Surrogate-model predictions for materials that may not exist:

1. cubic DyAuSn in F-43m, No. 216: ML-DFT-r2SCAN (e31,f²/ε)_max 0.9 GPa
2. orthorhombic Ba3Ga4O9 in Cmm2, No. 35: ML-DFT-r2SCAN (e31,f²/ε)_max 1.7 GPa
3. orthorhombic Cs2Ag2TiTe4 in C222, No. 21: ML-r2SCAN+rVV10 and r2SCAN (e31,f²/ε)_max 0.2 GPa
4. tetragonal LiCoTe2 in I-42d, No. 122: ML-r2SCAN+rVV10 and r2SCAN (e31,f²/ε)_max 0.3 GPa
5. rhombohedral FeGa3(BO3)4 in R32, No. 155: ML-DFT-r2SCAN (e31,f²/ε)_max 2.2 GPa
6. orthorhombic Mg3In3Te2As3Se in Pmn2_1, No. 31: ML-r2SCAN+rVV10 and r2SCAN (e31,f²/ε)_max 0.4 GPa
7. orthorhombic Ra5Fe4Se11 in Pmn2_1, No. 31: ML-r2SCAN+rVV10 and HSE06 (e31,f²/ε)_max 0.3 GPa
8. Ba3Sr9Ta4O24 in P3m1: ML-r2SCAN and HSE06 (e31,f²/ε)_max 0.6 GPa
9. orthorhombic ZnCuF4 in Cmc2_1, No. 36: ML-r2SCAN and HSE06 (e31,f²/ε)_max 2.1 GPa
10. MgCd3O4 in I-42m: ML-r2SCAN+rVV10 and r2SCAN (e31,f²/ε)_max 15.0 GPa
11. orthorhombic Mg2GeTiN4 in Pmn2_1, No. 31: ML-DFT-r2SCAN (e31,f²/ε)_max 16.2 GPa
12. tetragonal Ba3Fe2Cu2Te3O4 in P-4m2, No. 115: ML-r2SCAN and PBEsol+U (e31,f²/ε)_max 0.2 GPa
13. tetragonal Pr2AlO3N in I4mm, No. 107: ML-DFT-r2SCAN (e31,f²/ε)_max 4.7 GPa
14. orthorhombic NbOBr3 in P2_12_12_1, No. 19: ML-DFT-r2SCAN (e31,f²/ε)_max 0.0 GPa
15. tetragonal HgBeTe2 in P-4m2, No. 115: ML-r2SCAN+rVV10 and r2SCAN (e31,f²/ε)_max 0.2 GPa
16. rhombohedral Bi2MgSnO6 in R3, No. 146: ML-DFT-r2SCAN (e31,f²/ε)_max 44.5 GPa